La2GeAu3Zn4 [P-4m2] by ML-r2SCAN -> B/G ratio 4.59
Co5Ge [Cmmm] by ML-r2SCAN -> B/G ratio 2.50